Estimates, from a fitted model

For each compound: ML-estimated thermal conductivity λ [W m⁻¹ K⁻¹]; ML-estimated formation enthalpy [eV atom⁻¹]; ML-estimated linear thermal expansion coefficient [10⁻⁶/K]
InCO3: 4.94 -1.63 13
BaAg2PbSe4 (I222): 0.441 -0.74 17
Ho0.93Mn1.07O3: 3.18 -2.99 9
LiPMnS4 (Pnma): 1.90 -0.87 14
CoLaSb: 1.76 -0.76 13
Zn0.5Mg0.5Se: 4.98 -1.17 6.5
NiSbTe2: 14.5 -0.24 16
Mg0.25Lu0.75B2: 42.2 -0.72 7.4